monoclinic TiSi$_2$O$_6$ (space group C2/c), Cl substituting for O by ML-r2SCAN with HSE06 band edges (remark: further charges may be stable) => transition level above valence band (+1/0) 3.99 eV
triclinic Ag$_2$MgGeTeSe$_3$ (space group P$\bar{1}$), Cu substituting for Mg by ML-r2SCAN+rVV10 with HSE06 band edges (remark: further charges may be stable) => transition level above valence band (+1/0) 0.04 eV